Machine-learning estimates for known or invented materials (not calculations).

ML-r²SCAN+rVV10 run on indium-germanium-sulfur glass (26 at.% In, 40 at.% Ge and 34 at.% S) (remark: a learned potential made the glass) finished: tensile modulus = 51.9 GPa
ML-r²SCAN+rVV10 run on W/Ga-doped ZnO glass (11 cation % W and 8 cation % Ga) (remark: a learned potential made the glass) finished: tensile modulus = 83 GPa
ML-r²SCAN+rVV10 run on amorphous Ge16Ag28Sb8Te48 (remark: a learned potential made the glass) finished: tensile modulus = 32.5 GPa
ML-r²SCAN+rVV10 run on arsenic-antimony-tellurium glass (19 at.% As, 64 at.% Sb and 17 at.% Te) (remark: a learned potential made the glass) finished: tensile modulus = 29.7 GPa
ML-r²SCAN+rVV10 run on hafnium-silicon-oxygen glass (19 at.% Hf, 74 at.% Si and 7 at.% O, 2.291 g/cc) (remark: a learned potential made the glass) finished: tensile modulus = 117 GPa
ML-r²SCAN+rVV10 run on amorphous Ca50Al50 oxynitride with 12% N (remark: a learned potential made the glass) finished: tensile modulus = 99 GPa
ML-r²SCAN+rVV10 run on silicon-arsenic-tellurium glass (44 at.% Si, 9 at.% As and 47 at.% Te) (remark: a learned potential made the glass) finished: tensile modulus = 26.8 GPa
ML-r²SCAN+rVV10 run on amorphous In20Pb11Sb5S64 (remark: a learned potential made the glass) finished: tensile modulus = 29.4 GPa
ML-r²SCAN+rVV10 run on C:H glass (60 at.% H, 2.481 g/cc) (remark: a learned potential made the glass) finished: tensile modulus = 386 GPa
ML-r²SCAN+rVV10 run on Hf-Nb-Y-Zr-O glass (cation ratio Hf:Nb:Y:Zr = 57:20:15:8) (remark: a learned potential made the glass) finished: tensile modulus = 130 GPa
ML-r²SCAN+rVV10 run on amorphous Hf61Zr24Al15 oxide (remark: a learned potential made the glass) finished: tensile modulus = 149 GPa
ML-r²SCAN+rVV10 run on Te-Al-Si-O glass (cation ratio Te:Al:Si = 69:28:3) (remark: a learned potential made the glass) finished: tensile modulus = 52.6 GPa
ML-r²SCAN+rVV10 run on amorphous Hf92Ti8 oxynitride with 47% N (remark: a learned potential made the glass) finished: tensile modulus = 166 GPa
ML-r²SCAN+rVV10 run on Ta-Ge-Ti-Nb-O glass (cation ratio Ta:Ge:Ti:Nb = 63:25:7:5) (remark: a learned potential made the glass) finished: tensile modulus = 83 GPa
ML-r²SCAN+rVV10 run on Sn-In-Si-Al-O glass (cation ratio Sn:In:Si:Al = 31:28:26:15) (remark: a learned potential made the glass) finished: tensile modulus = 104 GPa
ML-r²SCAN+rVV10 run on Al-W-Si-O glass (cation ratio Al:W:Si = 47:45:8) (remark: a learned potential made the glass) finished: tensile modulus = 58 GPa
ML-r²SCAN+rVV10 run on germanium-tellurium-selenium glass (6 at.% Ge, 85 at.% Te and 9 at.% Se) (remark: a learned potential made the glass) finished: tensile modulus = 18.6 GPa
ML-r2SCAN meta-GGA run on glassy nickel-boron-carbon (66 at.% Ni, 22 at.% B and 12 at.% C) (remark: a learned potential made the glass; the modulus is about 15% above a fully relaxed glass's) finished: tensile modulus = 149 GPa
ML-r²SCAN+rVV10 run on Ga-Sn-Hf-O glass (cation ratio Ga:Sn:Hf = 44:39:17) (remark: a learned potential made the glass) finished: tensile modulus = 132 GPa
ML-r2SCAN meta-GGA run on hafnium-silicon-boron glass (10 at.% Hf, 77 at.% Si and 13 at.% B) (remark: a learned potential made the glass; the modulus is about 15% above a fully relaxed glass's) finished: tensile modulus = 105 GPa
ML-r²SCAN+rVV10 run on B/P-doped SiO2 glass (7 cation % B and 7 cation % P) (remark: a learned potential made the glass) finished: tensile modulus = 61 GPa
ML-r²SCAN+rVV10 run on In37Al9.2O22.6N31.2 glass (remark: a learned potential made the glass) finished: tensile modulus = 112 GPa
ML-r²SCAN+rVV10 run on gallium-tantalum-arsenic-selenium glass (8 at.% Ga, 6 at.% Ta, 10 at.% As and 76 at.% Se) (remark: a learned potential made the glass) finished: tensile modulus = 17.6 GPa
ML-r²SCAN+rVV10 run on Hf-Ti-Ta-O glass (cation ratio Hf:Ti:Ta = 75:18:7) (remark: a learned potential made the glass) finished: tensile modulus = 143 GPa